These calculated values have been blurred a little, so none is exact.

[approximate HSE06] The complex binding energy (neutral pair from neutral constituents, energy released on pairing) for the Ta_Mo-V_S complex in 2H-MoS2 (P6_3/mmc) is about -0.11 eV.
Checked the approximate HSE06 complex binding energy (neutral pair from neutral constituents, energy released on pairing) for Si on Ga's site next to a vacancy of In in InGaZnO4 (P2/m, an ordered alloy) (remark: Si_Ga–v_In(0) can rearrange into a lower defect; Si_Ga–v_In can rearrange into a lower defect; the host may rearrange around v_In(0)) and got 1.7 eV.
Our approximate HSE06 estimate of the complex binding energy (neutral pair from neutral constituents, energy released on pairing) for the C_B-H_i complex in cubic BN (F-43m) is about 4.8 eV.
Approximate HSE06 puts the complex binding energy (neutral pair from neutral constituents, energy released on pairing) for O on F's site next to a vacancy of F in CaF2 (Fm-3m) at about 3.77 eV.
